Calculated results with some random noise added

Crystal & Symmetry & Case & Functional & Remark & Result \\
\hline
SrTiO3 & - & Mn_i^+3, tetragonal, unpaired electrons: 4 & approximate HSE06 & - & energy barrier for diffusion (excluding formation) (in all three dimensions) 1.28 eV \\
germanium & - & Al on the Ge site next to a Ga atom occupying a Ge site & approximate HSE06 & Al_Ge–Ga_Ge(0) may not be converged; Al_Ge–Ga_Ge(-1) may not be converged & transition level above valence band (0/-1) -0.01 eV \\
Hf0.5Zr0.5O2 in hafnia's polar orthorhombic form, with Hf and Zr in alternate (001) planes & - & Al on Zr's site next to N on O's site & approximate HSE06 & - & fixed-charge binding energy (q = -2) -0.29 eV \\
4H-SiC & P63mc & Al_Si-Cl_C pair & approximate HSE06 & - & binding energy (positive if they attract) (between neutral defects) 3.51 eV \\
m-ZrO2 & - & Ta_Zr substitutional defect in the first coordination shell of Ga on the Zr sublattice & approximate HSE06 & - & transition level above valence band (0/-1) 5.33 eV \\
beta-Ga2O3 & - & Hf_Ga substitutional defect with the O_i defect as its nearest neighbour & approximate HSE06 & - & stabilization energy of the pair in Hf_Ga(+1) + O_i(-2) → Hf_Ga–O_i(-1) 2.36 eV \\
hexagonal GaN & - & Mn on Ga's site next to interstitial H & approximate HSE06 & at or just beyond a band edge in HSE06 & 0/-1 thermodynamic level (from VBM) 2.9 eV \\
rutile TiO2 & - & Nb_Ti-V_O complex & approximate HSE06 & sensitive to the host's soft mode & binding energy of the pair in charge state 0 -0.56 eV \\
zinc-blende SiGe & F-43m & vacant Si site directly beside the V_Ge defect, an ordered alloy & approximate HSE06 & v_Ge–v_Si can rearrange into a lower defect; v_Ge(0) can rearrange into a lower defect & energy released by the reaction v_Ge(0) + v_Si(-1) → v_Ge–v_Si(-1) 1.71 eV \\
wurtzite AlN & - & one Si atom in place of a host Al atom paired with C at a site normally held by N at nearest-neighbour distance & approximate HSE06 & - & binding energy when E_F lies at mid-gap 1.39 eV \\
beta-Si3N4 & P63/m & O at an interstitial site and Mg at a site normally held by Si side by side & approximate HSE06 & the host may rearrange around Mg_Si–O_i(-4); Mg_Si–O_i(-4) may not be converged; Mg_Si–O_i can rearrange into a lower defect & transition level above valence band (-2/-4) 3.73 eV \\
zinc-blende GaP & - & O at a P site next to the P vacancy & approximate HSE06 & O_P–v_P(-1) can rearrange into a lower defect; the host may rearrange around O_P–v_P(-1); O_P–v_P can rearrange into a lower defect; v_P can rearrange into a lower defect & reaction energy gain for O_P(0) + v_P(-1) → O_P–v_P(-1) 1.3 eV \\
alpha-quartz SiO2 & P3221 & C on Si's site next to interstitial H & approximate HSE06 & - & +1/-1 charge-state transition energy above the VBM 4.98 eV \\
bixbyite Y2O3 & - & F on O's site next to Si on Y's site & approximate HSE06 & - & energy gain upon F_O(-1) + Si_Y(-1) → F_O–Si_Y(-2) 1.09 eV \\
zinc-blende InP & F-43m & C_P-V_P pair & approximate HSE06 & - & E(+2/0) − E_VBM 0.77 eV \\
bulk 2H-WS2 & - & Ta-on-W substitution as a nearest neighbour of an extra H atom between lattice sites & approximate HSE06 & - & charge-neutral pair binding energy 1.88 eV \\
monoclinic HfO2 & P21/c & nearest-neighbor pair of a Sn_Hf substitution and a La_Hf substitution & approximate HSE06 & - & thermodynamic charge transition level (0/-1) from the valence band 0.76 eV \\
CaF2 & - & Pt on interstitial sites [+2], fluorite-type & approximate HSE06 & - & activation energy for migration (in all three dimensions) 1.7 eV \\
bulk hexagonal BN & - & W on interstitial sites in charge state +2, unpaired electrons: 2 & approximate r2SCAN & - & activation energy for migration (within the (0 0 1) plane) 1.86 eV \\
bixbyite In2O3 & Ia-3 & substitutional gallium on the indium sublattice & approximate HSE06 & - & ε(+1/0) referenced to the valence band edge 0.47 eV \\
rhombohedral LaAlO3 & - & complex of the lanthanum vacancy and a vacant oxygen site & approximate HSE06 & - & binding energy (positive if they attract) (Fermi level at mid-gap) 1.28 eV \\
rutile GeO2 & - & F on O moving with a neighbouring V_O [+3] & approximate r2SCAN & The guest and the vacancy have formal charges of one sign, so they may repel, and be kept together only by the definition & migration barrier (along [0 0 1]) 2.03 eV \\
2H-WSe2 & P63/mmc & vacancy of W next to interstitial H & approximate HSE06 & - & reaction energy gain for v_W(-2) + H_i(+1) → v_W–H_i(-1) 1.48 eV \\
α-Al2O3 & R-3c & Si_Al-O_i complex & approximate HSE06 & - & binding energy of the pair in charge state +2 -0.42 eV \\